Learned estimates of DFT results (not first-principles results)

Calculations on Sc9Co9Se12S2 (C2/c) with ML-DFT (r2SCAN) yield an interconnect figure of merit ρλ of 108 ×10⁻¹⁶ Ω m².

With ML-r²SCAN+rVV10, we obtain for LiLa₃Sb₂Te₂ (No. 24) a Young's modulus E of 73 GPa.

With ML-r²SCAN+U+rVV10, we obtain for GeVCl₄ (No. 10) an energy distance to the next-lowest conduction band with the same spin orientation of 0.28 eV.

With ML-r²SCAN+U shifted to the HSE06 gap, we obtain for SnMo₃P₆O₂₄ (No. 1) a refractive-index anisotropy at 589 nm of 0.154.

Calculations on LaFr₂P₂O₆ (No. 166) with ML-DFT (r2SCAN) yield a c-axis hole effective mass of 2.65 mₑ.

With ML-r²SCAN+rVV10, we obtain for C2/m CoGe(100) on I41/amd HfGeO4(100) a minimum distance across the interface d_min of 1.91 Å.

Calculations on Fe2Ir9Zn (P4/mmm) with ML-DFT (r2SCAN) yield a magnetic moment per atom of 0.000 Bohr magnetons per atom.

Calculations on CaAg2O2 (I41/amd) with ML-DFT (r2SCAN) yield a polaronic binding energy of a conduction electron of 67 meV.

With ML-DFT (r2SCAN), we obtain for SnIn₂Te (No. 51) an elastic constant C11 of 55 GPa.

With ML-DFT (r2SCAN), we obtain for NaK₅O₂Br₂ (No. 5) a Fröhlich α (holes) of 12.8.

Calculations on Na₂Rb₃IO₆ (No. 12) with ML-r²SCAN+SOC yield a coefficient α of the linear-in-k spin splitting in the conduction band of 0.0000 eV Å.

With ML-DFT (r2SCAN), we obtain for Pt₈V₃CrMo₄ (No. 123) an energy of the lowest non-ferromagnetic order relative to the ferromagnetic state of -119 meV per magnetic atom.